| crystal | space group | theory | remark | predicted bandgap energy [eV] |
|---|---|---|---|---|
| monoclinic Dy7Y8InO16(O2)8 | Cm, no. 8 | ML-HSE06 hybrid DFT | 4f levels left out | 5.3 |
| BaC2F12 | P41212 | ML-HSE06 hybrid DFT | - | 7.9 |
| orthorhombic Fe14CoIr | Cmmm, no. 65 | ML-HSE06 hybrid DFT | - | 0.0 |
| triclinic Nd2Zn3Si2IrO12 | P-1, no. 2 | ML-HSE06 hybrid DFT | 4f levels left out | 1.8 |
| orthorhombic TbTi3Bi3O12 | Fdd2, no. 43 | ML-HSE06 with spin-orbit coupling | 4f levels left out | 3.5 |
| triclinic CsK2Li2Tc3O12 | P1, no. 1 | ML-HSE06 hybrid DFT | - | 1.7 |
| hexagonal BiMnSnO5 | P6_3mc, no. 186 | ML-HSE06 hybrid DFT | - | 2.2 |
| trigonal BaPdSc2O6 | P-31m, no. 162 | ML-GW (G₀W₀@r2SCAN) | - | 4.2 |
| ZnBe2Se3 | Cmc21 | ML-HSE06 hybrid DFT | - | 3.9 |
| TaPd9In2 | P4/mmm | ML-HSE06 hybrid DFT | - | 0.0 |
| trigonal AlIn2NbO6 | P312, no. 149 | ML-HSE06 hybrid DFT | - | 2.9 |
| cubic K2LiYH6 | Fm-3m, no. 225 | ML-HSE06 hybrid DFT | - | 3.6 |
| monoclinic B5H5Br5 | P2_1/c, no. 14 | ML-HSE06 hybrid DFT | - | 5.3 |
| triclinic Ge2TeS6 | P1, no. 1 | ML-HSE06 hybrid DFT | - | 2.4 |
| Ba2Sc2Ge2S | I4/mmm | ML-HSE06 hybrid DFT | - | 0.0 |
| Ca2SnGe2 | I-43m | ML-HSE06 hybrid DFT | - | 0.0 |
| tetragonal Ni3Pt9Rh8Au4 | I4/mmm, no. 139 | ML-HSE06 hybrid DFT | - | 0.0 |
| Sr5Si5O14 | Ama2 | ML-HSE06 hybrid DFT | - | 4.3 |
| CaLa2O4 | R-3m | ML-HSE06 hybrid DFT | - | 4.9 |
| trigonal SnV2Cl6 | P-31m, no. 162 | ML-HSE06 hybrid DFT | - | 3.0 |
| Nd2O2(O2) | C2/m | ML-HSE06 hybrid DFT | 4f levels left out | 5.3 |
| tetragonal lithium zirconium chloride | P4_2/mnm, no. 136 | ML-GW (G₀W₀@r2SCAN) | - | 6.0 |
| orthorhombic Ba3Sc2P4 | Pnnm, no. 58 | ML-DD-r2SCANH with spin-orbit coupling | - | 1.7 |
| Pu2Sn3Ge5Se20 | P4122 | ML-HSE06 hybrid DFT | - | 1.2 |
| orthorhombic CsRbMoClF5 | Imma, no. 74 | ML-HSE06 hybrid DFT | - | 2.5 |
| trigonal PrZrSbO6 | P-31c, no. 163 | ML-HSE06 hybrid DFT | 4f levels left out | 5.3 |
| tetragonal Al4SiO8 | I4/m, no. 87 | ML-HSE06 hybrid DFT | - | 6.7 |
| trigonal Cd5Te4Se | P3m1, no. 156 | ML-HSE06 hybrid DFT | - | 1.2 |
| KMg2ScO4 | P2/m | an ML model of an optimally tuned hybrid with spin-orbit coupling | - | 7.0 |
| FeSiRuO6 | P-31c | ML-HSE06 hybrid DFT | - | 1.9 |
| hexagonal Ca28Be13Te7C5N16 | P6_3mc, no. 186 | ML-HSE06 hybrid DFT | - | 1.6 |
| tetragonal CuBe2GaSe4 | I-42m, no. 121 | ML-HSE06 hybrid DFT | - | 2.7 |